Estimates, from a fitted model

Columns: ML-estimated E_g [eV]; ML-estimated bulk modulus B [GPa]; ML-estimated energy of formation [eV per atom]
Sr$_{0.01}$Ba$_{0.99}$S$_{2}$: 2.69 41.5 -1.71
NaSm(SbS$_{3}$)$_{2}$ (P2$_{1}$/c): 1.57 36.2 -0.96
Al$_{0.1}$Ga$_{0.9}$Se: 2.16 34.0 -0.89
Br$_{3}$Ho$_{2}$: 0.86 26.3 -1.80
BaLiErTe$_{3}$: 1.95 34.1 -1.64
Bi$_{5}$As$_{2}$Pb$_{3}$Br$_{3}$O$_{14}$: 2.87 51 -1.32
Ba$_{1.29}$Sr$_{0.71}$ZnWO$_{6}$: 3.60 133 -2.72
Gd0.9212La0.0588Eu0.01Ce0.01AlO3: 6.70 200 -3.73
Ti$_{0.95}$Ge$_{0.05}$CdO$_{3}$: 3.70 174 -2.51
PrEu$_{2}$MnPO$_{4}$: 0.98 93 -2.88
Rb4Ge0.5Sn0.5P4Se12: 1.97 15.3 -0.66
Ba$_{3}$Gd$_{2}$P$_{4}$O$_{16}$ (Pbcn): 6.71 84 -3.30
Tl$_{2}$TeS$_{2.82}$O$_{0.18}$: 1.63 19.6 -0.24
Cl3NO3Tb4: 4.26 84 -3.18
Cd$_{0.7}$Cu$_{0.3}$O: 1.60 132 -1.14
copper(II) iodide: 1.48 17.6 -0.23